Approximate values: calculated results with some random noise added.

The approximate DFT (r2SCAN) site energy when replacing arsenic in the interior of GaAs, with the main interface site taken as zero for bismuth substituted for arsenic or phosphorus at the interface between In0.5Ga0.5P and the GaAs(001) substrate (at a coverage of 1.56 × 10¹⁴ atoms cm⁻²) is 0.0 eV.
The short answer is that the approximate hybrid DFT (HSE06) pair binding energy (isolated defects minus complex) for neutral pair from neutral constituents for a selenium divacancy (v_Se–v_Se) in zinc blende ZnSe is -0.07 eV.
Result for cubic SrZrO3(100) on hexagonal Na3P(0001), approximate r2SCAN+rVV10 with HSE06 band edges level, band offset CBM(SrZrO3) − CBM(Na3P): 1.6 eV.
For Sb in place of As at the interface of Al0.25Ga0.75As on GaAs(001) (1.56×10¹⁴ per cm²), we find the approximate hybrid DFT (HSE06) segregation energy E_seg from the GaAs interior to be -0.06 eV.
Next is the O impurity in Al at T = 850 K, where approximate DFT (r2SCAN) puts the segregation energy at the most favorable site at -0.41 eV.
As for Sn on In's site next to Zn on In's site in bixbyite In2O3 (Ia-3), the pair binding energy (isolated defects minus complex) for Fermi energy at the conduction band edge with approximate hybrid DFT (HSE06) comes out at about 0.4 eV.
As for rhombohedral Pt3Te4(0001) on orthorhombic Cu3Sn(001), the interfacial work of separation with approximate r2SCAN+rVV10 comes out at about 0.7 J/m2.
System: N on O's site next to N on O's site in cubic Sc2O3 (Ia-3); functional: approximate hybrid DFT (HSE06); pair binding energy (isolated defects minus complex) for neutral pair from neutral constituents: 1.4 eV.
Within approximate r2SCAN (VASP, on a learned potential's structure, coarse mesh), the segregation energy per point defect for a (11-24) Ru GB with S solute in interstitial void 2 comes to -2.3 eV.
Based on approximate DFT (r2SCAN), the E_m (3D) for interstitial molybdenum diffusion in fluorite-type calcium fluoride (Fm-3m, No. 225, +2 charge state) (remark: r2SCAN's barrier changed by -0.50 eV from the smaller supercell to the larger, so it may not be converged in the cell's size; The program warned of excitonic_instability at the lowest form or on the highest hop, so an electronic state may not be the lowest; At the highest saddle the closed shell isn't the lowest electronic state; If the spin changes on the way, to 2 unpaired electrons, the barrier in r2SCAN in the smaller cell could be as low as 3.77 eV; If the spin changes on the way, to 4 unpaired electrons, the barrier in r2SCAN could be as low as 2.74 eV; If the spin changes on the way, to 4 unpaired electrons, the barrier in HSE06 could be as low as 2.74 eV) is estimated at about 3.69 eV.
Within approximate hybrid DFT (HSE06), the pair binding energy (isolated defects minus complex) for neutral pair from neutral constituents for the tellurium-magnesium pair (Te_P–Mg_Ga) in 3C-gallium phosphide comes to 2.4 eV.
The table lists the approximate r2SCAN+rVV10 with HSE06 band edges band offset VBM(BaSi2O5) − VBM(BaS3) for orthorhombic BaSi2O5(100) on tetragonal BaS3(101) as about -2.50 eV.
The approximate r2SCAN+rVV10 with HSE06 band edges value of the n-type barrier height for the monolayer WSi2N4/Re(0001) interface (remark: this method failed a lab check: a barrier's change between two contacts, against spectra) is 0.65 eV.
The approximate HSE06 with spin–orbit coupling number for the band offset CBM(In0.0625Al0.25Ga0.6875Sb) − CBM(Al0.125Ga0.875Sb) of Al0.125Ga0.875Sb/In0.0625Al0.25Ga0.6875Sb grown on GaSb(001) is 0.0 eV.
Estimated band offset VBM(HfS3) − VBM(TeO2) for TeO2 on HfS3 (remark: this method failed a lab check: barrier for holes) (approximate r2SCAN+rVV10 with HSE06 band edges): -0.1 eV.
For the antimony-gallium pair (Sb_Sn–Ga_Sn) in tetragonal rutile tin dioxide, the pair binding energy (isolated defects minus complex) for neutral pair from neutral constituents expected from approximate hybrid DFT (HSE06) is about 2.6 eV.
Approximate DFT (r2SCAN) puts the metastable (−1/0) acceptor level above the valence band for interstitial oxygen in β-gallium oxide at 2.11 eV.
For a system consisting of Ga for Si in plane 2 (site 1, with 1 Ge and 3 Si as neighbours) at a contact of amorphous Ti0.33(Si,Ge)0.67 on Si0.5Ge0.5, sample 4, the approximate r2SCAN (VASP, relaxed) segregation energy with respect to a bulk site is -0.7 eV.
